Estimates for ideal, clean interfaces

{"compound": "Pt5Se4 (001) (P2_1/c)/NaCl (100) (Fm-3m) interface", "method": "ML-estimated r2SCAN+rVV10", "remark": "this method failed a lab check: work of separation", "ideal work of separation [J/m^2]": 0.37}
{"compound": "HfTe3 (001) (P2_1/m)/Nb3Au (100) (Pm-3n) interface", "method": "ML-estimated r2SCAN+rVV10", "ideal work of separation [J/m^2]": 2.01}
{"compound": "Zn (0001)–Y2SiO5 (001) interface", "method": "ML-estimated r2SCAN+rVV10", "remark": "this method failed a lab check: a work of adhesion's change between two substrates", "ideal work of separation [J/m^2]": 0.83}
{"compound": "Pnma CoB(001) on P63/mmc Be(0001)", "method": "ML-estimated r2SCAN+rVV10", "ideal work of separation [J/m^2]": 4.3}
{"compound": "F-43m YNiSb(110) on P21/c Sr2B2O5(001)", "method": "ML-estimated r2SCAN+rVV10", "ideal work of separation [J/m^2]": 1.01}
{"compound": "Fm-3m Co2MnSi(110) on C2/m In2Ge2O7(110)", "method": "ML-estimated r2SCAN+rVV10", "remark": "this method failed a lab check: work of separation", "ideal work of separation [J/m^2]": 1.55}
{"compound": "P-6m2 MoP(10-10) on Fm-3m Na2Se(110)", "method": "ML-estimated r2SCAN+rVV10", "remark": "this method failed a lab check: work of separation", "ideal work of separation [J/m^2]": 0.74}
{"compound": "LuIr2 (100) (Fd-3m)/KBr (100) (Fm-3m) interface", "method": "ML-estimated r2SCAN+rVV10", "remark": "this method failed a lab check: work of separation", "ideal work of separation [J/m^2]": 0.59}
{"compound": "LaPt2 (110) (Fd-3m)/La2Zr2O7 (110) (Fd-3m) interface", "method": "ML-estimated r2SCAN+rVV10", "remark": "this method failed a lab check: work of separation", "ideal work of separation [J/m^2]": 1.22}
{"compound": "V2C (110) (Pbcn)/OsP2 (010) (Pnnm) interface", "method": "ML-estimated r2SCAN+rVV10", "remark": "this method failed a lab check: work of separation", "ideal work of separation [J/m^2]": 4.45}
{"compound": "CdCl2 (0001) (R-3m)/ScAlN2 (010) (Pmc2_1) [wurtzite (10-10)] interface", "method": "ML-estimated r2SCAN+rVV10", "ideal work of separation [J/m^2]": 0.61}
{"compound": "Cmcm Zr3AlN(001) on R-3m PtCoO2(0001)", "method": "ML-estimated r2SCAN+rVV10", "ideal work of separation [J/m^2]": 6.22}
{"compound": "P63/mmc VP(10-10) on Fm-3m ZrO2(111)", "method": "ML-estimated r2SCAN+rVV10", "remark": "this method failed a lab check: work of separation", "ideal work of separation [J/m^2]": 0.78}
{"compound": "Ta (100) (Im-3m)/Ti5Se4 (100) (I4/m) interface", "method": "ML-estimated r2SCAN+rVV10", "ideal work of separation [J/m^2]": 2.34}
{"compound": "Fd-3m Ge(110) on R-3m LaCuO2(01-12)", "method": "ML-estimated r2SCAN+rVV10", "ideal work of separation [J/m^2]": 0.9}
{"compound": "Zn (0001) (P6_3/mmc)/Tm (0001) (P6_3/mmc) interface", "method": "ML-estimated r2SCAN+rVV10", "ideal work of separation [J/m^2]": 2.57}